Compound, Symmetry, Method, Result
MgNi5P, P4/mmm, ML-r2SCAN, absorption of a small sphere in water (400 to 700 nm) 17.5 μm²/μm³
MnSbPd3Se8, Amm2, ML-r2SCAN, universal anisotropy index 1.31
AlGaTePbO7, I4mm, ML-r2SCAN, hole Frohlich coupling 3.4
CaFeCr2O8, C2/m, ML-r2SCAN+U and HSE06, total infrared intensity 9683 km/mol
Sc4In6Cu3Pd5, P4/nmm, ML-r2SCAN, states at Fermi level 0.455 per eV per atom
KCoGa4, I4/mmm, ML-r2SCAN+rVV10, Debye temperature 253 K
TiThSnC, P63mc, ML-r2SCAN, interband ε2 (5 eV) 10.6
Sr14NiSn, P-6m2, ML-r2SCAN, lowest plasma frequency 1.27 eV